All values below are estimates from a machine-learned model of what the named method would give, not calculations or measurements. Some random noise has been added.

When Taᵢ-Sb_{O} in sinoite (Si₂N₂O) is treated with surrogate HSE, the binding energy of the complex (neutral pair from neutral constituents, isolated defects minus complex) is about 4.49 eV.
Question: For Ag (111) on GeO2 (101) (rutile type) with an amount of carbon equivalent to 1 ML between them (remark: this method failed a lab check: a work of adhesion's change between two substrates), what is the work of separation (relaxed, with the impurity staying on whichever surface gives the lower energy) in surrogate r2SCAN+rVV10? Answer: 0.5 J m-2.
Our surrogate r²SCAN estimate of the bulk-to-interface segregation energy for substitutional tin at an interface site in the Yb3Ge5/Si (111) stack (remark: an idealized interface) is about -0.1 eV.
Turning to a single chromium interstitial at the boundary between SiGe (100) and a film of Y2O3 (remark: an idealized interface; a learned potential made the glass), the surrogate r²SCAN dopant segregation energy amounts to -0.92 eV.
Checked the surrogate r²SCAN interface segregation energy (referenced to the dopant inside the semiconductor, negative if the best interface site attracts it) for V2B3 on Si (100) with one titanium atom in an interstitial position at the interface (remark: an idealized interface) and got about -2.5 eV.
Property: energy of segregation (dopant at the optimal interface site minus dopant in the semiconductor); system: ScTaO4 on Si (100) with one nickel atom in an interstitial position at the interface (remark: an idealized interface; a learned potential made the glass); surrogate r²SCAN value: -0.38 eV.
Using surrogate r²SCAN, we find that the relaxed adhesion energy (work per area to split the interface, minimized over which surface keeps the impurity) for the Co (0001)/HfO2 (001) (tetragonal zirconia type) interface after the addition of magnesium impurities at 1.3e15 cm⁻² (remark: not checked against measurements) is about 1.0 J m-2.
Within surrogate r2SCAN+rVV10, the work of separation (relaxed, with the impurity staying on whichever surface gives the lower energy) for the Ca (111)/Ti-ended 211 MAX-type Ti2AlC (0001) stack with carbon at a coverage of 1 ML between the layers (remark: this method has passed no lab check, and failed one on pairs that react) comes to 3.2 J m-2.
With the surrogate r²SCAN functional, the work of separation (relaxed separated slabs minus the joined interface, per unit area, with the impurity on its preferred side) for Sb (0001)/B-ended aluminium diboride-type ZrB2 (0001) with fluorine impurities at 8.7e14 cm⁻² between film and substrate (remark: not checked against measurements) works out to 0.3 J m-2.
When aluminum at an interstitial site added to a monovacancy with one S substituted in its first shell in diamond-cubic Ge (Fd-3m) is treated with surrogate HSE, the attachment energy (one extra neutral interstitial joining a neutral cluster, positive if bound) is 5.3 eV.
